At the ML-r2SCAN+rVV10 with HSE06 band edges level, ML MoSSe (S side down) contacted by TiN(110) (remark: this method failed a lab check) shows an electron barrier of 0.31 eV.

According to ML-r2SCAN+rVV10 with HSE06 band edges, monolayer SnO on Ti3C2Cl2 (remark: this method failed a lab check) has an electron barrier of 2.50 eV.

According to ML-r2SCAN+rVV10 with HSE06 band edges, ML ZrS₃ contacted by Re(10-10) (remark: this method failed a lab check) has an electron barrier of 0.12 eV.

At the ML-r2SCAN+rVV10 with HSE06 band edges level, monolayer TiS3 on HfSiS (remark: this method failed a lab check) shows an electron barrier of 0.30 eV.

According to ML-r2SCAN+rVV10 with HSE06 band edges, ML MoSSe (S side down) contacted by Rh(100) (remark: this method failed a lab check) has an electron barrier of 0.75 eV.

According to ML-r2SCAN+rVV10 with HSE06 band edges, ML BiOBr contacted by PtTe₂ (remark: this method failed a lab check) has an electron barrier of -0.28 eV.

According to ML-r2SCAN+rVV10 with HSE06 band edges, ML phosphorene contacted by NbN(100) (remark: this method failed a lab check) has an electron barrier of 0.16 eV.

According to ML-r2SCAN+rVV10 with HSE06 band edges, ML InSe contacted by 1T-TaSe₂ (remark: this method failed a lab check) has an electron barrier of 0.84 eV.

According to ML-r2SCAN+rVV10 with HSE06 band edges, ML PtSe₂ contacted by Td-WTe₂ (remark: this method failed a lab check) has an electron barrier of 0.74 eV.

At the ML-r2SCAN+rVV10 with HSE06 band edges level, ML PtS₂ contacted by Ru(10-10) (remark: this method failed a lab check) shows an electron barrier of 1.60 eV.

According to ML-r2SCAN+rVV10 with HSE06 band edges, ML PtS₂ contacted by Ta₂Se (remark: this method failed a lab check) has an electron barrier of 0.45 eV.

According to ML-r2SCAN+rVV10 with HSE06 band edges, monolayer PbI2 on HfN(100) (remark: this method failed a lab check) has an electron barrier of 0.51 eV.

At the ML-r2SCAN+rVV10 with HSE06 band edges level, ML Sb₂Te₃ contacted by TiN(110) (remark: this method failed a lab check) shows an electron barrier of -0.36 eV.

At the ML-r2SCAN+rVV10 with HSE06 band edges level, ML WSSe (S side down) contacted by HfSiS (remark: this method failed a lab check) shows an electron barrier of 0.79 eV.

According to ML-r2SCAN+rVV10 with HSE06 band edges, ML MoTe₂ contacted by VN(100) (remark: this method failed a lab check) has an electron barrier of 0.30 eV.

At the ML-r2SCAN+rVV10 with HSE06 band edges level, ML WSi₂N₄ contacted by Td-MoTe₂ (remark: this method failed a lab check) shows an electron barrier of 1.68 eV.

At the ML-r2SCAN+rVV10 with HSE06 band edges level, ML BiOBr contacted by IrO₂(110) (remark: this method failed a lab check) shows an electron barrier of 0.07 eV.

According to ML-r2SCAN+rVV10 with HSE06 band edges, ML BiOCl contacted by VSe₂ (remark: this method failed a lab check) has an electron barrier of 0.55 eV.

At the ML-r2SCAN+rVV10 with HSE06 band edges level, monolayer GeS on Au(111) (remark: this method failed a lab check) shows an electron barrier of 1.27 eV.

According to ML-r2SCAN+rVV10 with HSE06 band edges, ML Sb₂Te₃ contacted by Bi(01-12) (remark: this method failed a lab check) has an electron barrier of -0.15 eV.

At the ML-r2SCAN+rVV10 with HSE06 band edges level, monolayer GeSe on ZrC(100) (remark: this method failed a lab check) shows an electron barrier of 1.08 eV.

At the ML-r2SCAN+rVV10 with HSE06 band edges level, ML ZrNCl contacted by Pb(100) (remark: this method failed a lab check) shows an electron barrier of 0.17 eV.

At the ML-r2SCAN+rVV10 with HSE06 band edges level, monolayer arsenene on ZrSiS (remark: this method failed a lab check) shows an electron barrier of 1.26 eV.

According to ML-r2SCAN+rVV10 with HSE06 band edges, ML MoS₂ contacted by TaS₂ (remark: this method failed a lab check) has an electron barrier of 1.71 eV.